Machine-learning estimates, not calculations

* monoclinic ZrO2, complex formed by Lu replacing Zr and Mn replacing Zr: surrogate hybrid DFT (HSE06) (remark: shallow levels aren't counted) (0/+1) donor level above the valence band 0.75 eV
* ferroelectric orthorhombic HfO2, complex formed by Nb replacing Hf and an interstitial K atom: ML-hybrid DFT (HSE06) (remark: shallow levels aren't counted) (+1/+2) double donor level above the valence band 3.64 eV
* β-SiC, complex formed by N replacing C and Ru replacing C: surrogate hybrid DFT (HSE06) complex binding energy for N_C⁺¹ + Ru_C⁺² → (N_C-Ru_C)⁺³ (energy cost of separating the pair) -0.67 eV
* InGaZnO4 [P2/m], complex formed by Al replacing In and La replacing Zn, an ordered alloy: ML-estimated hybrid DFT (HSE06) complex binding energy for E_F at midgap (energy cost of separating the pair) 0.23 eV
* Si, complex formed by a substitutional Ag dopant and a substitutional S dopant: ML-hybrid DFT (HSE06) (remark: shallow levels aren't counted) (0/+1) donor level below the conduction band 0.73 eV
* α-quartz SiO2 [P3221], complex formed by Ca replacing Si and Nb replacing Si: estimated hybrid DFT (HSE06) complex binding energy for Ca_Si⁻¹ + Nb_Si⁺¹ → (Ca_Si-Nb_Si)⁰ (energy cost of separating the pair) 1.75 eV
* θ-Al2O3, complex formed by Ga replacing Al and Nb replacing Al: ML-predicted hybrid DFT (HSE06) complex binding energy for Ga_Al⁰ + Nb_Al⁺¹ → (Ga_Al-Nb_Al)⁺¹ (energy cost of separating the pair) 0.01 eV
* monoclinic Ga2O3, complex formed by P replacing Ga and P replacing O: ML-hybrid DFT (HSE06) complex binding energy for P_Ga⁺² + P_O⁻¹ → (P_Ga-P_O)⁺¹ (energy cost of separating the pair) 1.83 eV
* AlN, complex formed by La replacing Al and Sr replacing Al: estimated hybrid DFT (HSE06) complex binding energy for La_Al⁰ + Sr_Al⁺¹ → (La_Al-Sr_Al)⁺¹ (energy cost of separating the pair) 0.38 eV
* wurtzite BeO [P63mc], interstitial vanadium diffusion, q=+5: ML-DFT (r2SCAN) migration barrier 2.76 eV
* h-BN, complex formed by F replacing N and the N vacancy: ML-estimated hybrid DFT (HSE06) complex binding energy for F_N⁰ + V_N⁰ → (F_N-V_N)⁰ (energy cost of separating the pair) 1.25 eV
* GaN, complex formed by La replacing Ga and an interstitial Fe atom: ML-estimated hybrid DFT (HSE06) (remark: shallow levels aren't counted) (+1/+2) double donor level above the valence band 1.01 eV
* 2H-WSe2, complex formed by Br replacing Se and C replacing Se: ML-estimated hybrid DFT (HSE06) (remark: shallow levels aren't counted) (0/+1) donor level above the valence band 0.08 eV
* β-Si3N4, complex formed by Ca replacing Si and Hf replacing Si: surrogate hybrid DFT (HSE06) complex binding energy for Ca_Si⁻¹ + Hf_Si⁰ → (Ca_Si-Hf_Si)⁻¹ (energy cost of separating the pair) 0.33 eV